ML-DFT (r2SCAN) gives hexagonal Pt2Ir8Al7Ca (space group P-6m2, no. 187) a 700–1350 nm absorption cross section per volume of a sphere in water in the small-particle limit of 5.19 μm²/μm³.
ML-DFT (r2SCAN) predicts that orthorhombic Pd2ZrBa (space group Amm2, no. 38) has a 700–1350 nm absorption cross section per volume of a sphere in water in the small-particle limit of 7.10 μm²/μm³.
ML-DFT (r2SCAN) predicts that cubic Al3Ag12Mg (space group I-43m, no. 217) has a 700–1350 nm absorption cross section per volume of a sphere in water in the small-particle limit of 1.98 μm²/μm³.
ML-DFT (r2SCAN) predicts that hexagonal Ni6Ga2ZnY2La (space group P6_3/mmc, no. 194) has a 700–1350 nm absorption cross section per volume of a sphere in water in the small-particle limit of 5.05 μm²/μm³.
ML-DFT (r2SCAN) predicts that SrNiRhGa2 (space group P4/nmm) has a 700–1350 nm absorption cross section per volume of a sphere in water in the small-particle limit of 4.79 μm²/μm³.
ML-DFT (r2SCAN) gives MgRhCo2C (space group I4/mmm) a 700–1350 nm absorption cross section per volume of a sphere in water in the small-particle limit of 4.16 μm²/μm³.
ML-DFT (r2SCAN) predicts that CeCu5Sn (space group Pnma) has a 700–1350 nm absorption cross section per volume of a sphere in water in the small-particle limit of 4.06 μm²/μm³.
ML-DFT (r2SCAN) gives Mg4Ge4PtRh7 (space group P-4m2) a 700–1350 nm absorption cross section per volume of a sphere in water in the small-particle limit of 5.27 μm²/μm³.
ML-DFT (r2SCAN) gives orthorhombic Al7Ag5Sr (space group Imm2, no. 44) a 700–1350 nm absorption cross section per volume of a sphere in water in the small-particle limit of 3.83 μm²/μm³.
ML-DFT (r2SCAN) gives trigonal YGa3P2Pd2 (space group P-3, no. 147) a 700–1350 nm absorption cross section per volume of a sphere in water in the small-particle limit of 5.63 μm²/μm³.
ML-DFT (r2SCAN) gives cubic AlTiAu2 (space group Fm-3m, no. 225) a 700–1350 nm absorption cross section per volume of a sphere in water in the small-particle limit of 6.55 μm²/μm³.
ML-DFT (r2SCAN) predicts that tetragonal Ga5NbCa2 (space group I4/mmm, no. 139) has a 700–1350 nm absorption cross section per volume of a sphere in water in the small-particle limit of 4.37 μm²/μm³.